# Predictions of a model fitted to DFT (not calculations)

ML-r2SCAN+U+rVV10 and HSE06 gives Rb₂WBr₆ (Fm-3m) an ion-clamped dielectric constant of 3.59.

ML-HSE06 with spin–orbit coupling gives the junction between AlAsSb (Sb fraction 0.5) and Al₀.₀₆₂₅Ga₀.₉₃₇₅As₀.₀₆₂₅Sb₀.₉₃₇₅, strained to InAs₀.₉₃₇₅P₀.₀₆₂₅ (001) (remark: this method failed a lab check) a conduction-band offset (Al₀.₀₆₂₅Ga₀.₉₃₇₅As₀.₀₆₂₅Sb₀.₉₃₇₅ minus AlAs₀.₅Sb₀.₅) of -0.11 eV.

ML-r2SCAN predicts that V₆ReNi (Pm-3) has an intraband plasma frequency of 3.36 eV.

ML-G0W0 with spin-orbit coupling gives Pr₂ScGa₃GeO₁₁ (P1) (remark: 4f levels left out) an estimated band gap E_g of 5.80 eV.